{"formula": "Ge(001) with a Cr overlayer", "xc": "ML-r2SCAN", "interface energy [J/m²]": 1.49}
{"formula": "TiTa₂Sn", "sg": "Cmcm", "case": "Snᵢ diffusion, path: the easiest", "xc": "ML-r2SCAN on a learned potential's paths", "migration barrier [eV]": 0.73}
{"formula": "GeTeSe", "sg": "R3", "xc": "ML-r2SCAN", "static dielectric constant": 10.9}
{"formula": "CuPtO₃", "sg": "Cmmm", "xc": "ML-PBEsol", "resistivity at 300 K [μΩ cm]": 35.5}
{"formula": "a-Zr₃₀As₄₃Te₂₇ (at.%)", "xc": "ML-r2SCAN+rVV10", "remark": "a learned potential made the glass", "density [g/cm³]": 5.64}
{"formula": "SbNb3S6", "sg": "P213", "xc": "ML-HSE06", "predicted band gap [eV]": 0.17}
{"formula": "amorphous Ge34Sb7Se38Te21", "xc": "an ML model of a learned potential", "density [g/cm³]": 4.85}
{"formula": "Cmcm TiSi2(010) on I41md NbAs(001), fit 3", "xc": "ML-r2SCAN+rVV10", "remark": "this method failed a lab check", "work of separation [J/m²]": 4.41}
{"formula": "diamond (C)", "case": "substitutional Ga dopant", "xc": "ML-r2SCAN", "remark": "further charges may be stable", "transition level above valence band (0/-1) [eV]": 1.26}
{"formula": "amorphous SiO₂/HfO₂ with a mixed-oxide dipole layer (75% Sn, 25% Ac)", "xc": "ML-r2SCAN", "remark": "a learned potential made the glass; this method failed a lab check; the HfO2 is largely crystalline", "threshold shift [V]": -0.219}
{"formula": "CoGa₂", "sg": "Fddd", "case": "(001) surface", "xc": "ML-r2SCAN", "work function [eV]": 4.42}
{"formula": "Ca₅In₅Si₈", "sg": "Cmmm", "xc": "ML-r2SCAN", "formation energy [eV per atom]": -0.33}
{"formula": "AlSb(001) with a ZrRh₃ overlayer", "xc": "ML-r2SCAN with HSE06 band edges", "remark": "this method failed a lab check", "electron barrier [eV]": 1.00}
{"formula": "ML ZrSe₂ in contact with Cd(0001)", "xc": "ML-r2SCAN+rVV10 with HSE06 band edges", "remark": "this method failed a lab check", "electron barrier [eV]": 0.21}
{"formula": "CoAsC", "sg": "F4̄3m", "xc": "ML-HSE06", "predicted band gap [eV]": 0.00}
{"formula": "P63/mcm Nb5N6(10-12) on Fd-3m C(100), fit 3", "xc": "ML-r2SCAN+rVV10 with HSE06 band edges", "remark": "this method failed a lab check", "electron barrier [eV]": 4.22}
{"formula": "Zn₈CoTeSe₅S₃", "sg": "P1̄", "xc": "ML-r2SCAN+rVV10", "shear modulus [GPa]": 28.9}
{"formula": "Sc₂Si₄O₁₁", "sg": "P1̄", "xc": "ML-r2SCAN+U", "shear modulus [GPa]": 58}
{"formula": "Ca₂Mg₂₄Be₉B₆Mo₆", "sg": "Ima2", "case": "beryllium–molybdenum anti-site defect pair, charge: 0", "xc": "ML-r2SCAN", "energy to exchange two nearby atoms [eV]": 0.73}
{"formula": "ML h-BN in contact with Bi(011̄2)", "xc": "ML-r2SCAN+rVV10 with HSE06 band edges", "remark": "this method failed a lab check", "electron barrier [eV]": 2.90}
{"formula": "Ni3Ge on AlSb(001)", "xc": "ML-r2SCAN", "interface energy [J/m²]": 0.83}
{"formula": "a-ZrO₂–La₂O₃–HfO₂ (53.7 mol% ZrO₂, 22 mol% La₂O₃, 24.4 mol% HfO₂)", "xc": "ML-r2SCAN+rVV10", "remark": "a learned potential made the glass", "Young's modulus [GPa]": 113}
{"formula": "La₂SnN", "sg": "Cccm", "case": "(130) surface", "xc": "ML-RPBE", "adsorption energy of H by RPBE [eV]": -0.55}
{"formula": "Pb₁₅PdO₁₇", "sg": "Pmm2", "xc": "ML-r2SCAN+rVV10", "remark": "without LO-TO splitting", "highest zone-center phonon frequency [cm⁻¹]": 610}
{"formula": "Sb₃AsO₆", "sg": "Pmc2₁", "case": "(120) surface, from the bulk band edges", "xc": "ML-HSE06", "ionization potential [eV]": 6.38}
{"formula": "Na2AcInBr6", "sg": "R3", "xc": "ML-HSE06", "predicted band gap [eV]": 4.16}
{"formula": "AgErTe2", "sg": "R-3m", "xc": "ML-HSE06", "remark": "4f levels left out", "predicted band gap [eV]": 1.36}
{"formula": "Cu2In2SnS5", "sg": "C2/m", "case": "neutral S vacancy, S-rich", "xc": "ML-r2SCAN+rVV10", "formation energy [eV]": 1.91}
{"formula": "ZnO(101̄0) with a MgEr overlayer", "xc": "ML-r2SCAN with HSE06 band edges", "remark": "this method failed a lab check; 4f levels left out", "electron barrier [eV]": -0.20}
{"formula": "ML GaTe in contact with Pb(100)", "xc": "ML-r2SCAN+rVV10 with HSE06 band edges", "remark": "this method failed a lab check", "electron barrier [eV]": 0.49}
{"formula": "amorphous SiO₂/HfO₂ with a mixed-oxide dipole layer (75% Th, 25% Mo)", "xc": "ML-r2SCAN", "remark": "a learned potential made the glass; this method failed a lab check; the HfO2 is largely crystalline", "threshold shift [V]": -0.314}
{"formula": "PtCoO₂(0001) (R3̄m)/WSe₂(0001) (P6₃/mmc)", "xc": "ML-r2SCAN+rVV10", "remark": "this method failed a lab check", "work of separation [J/m²]": 1.89}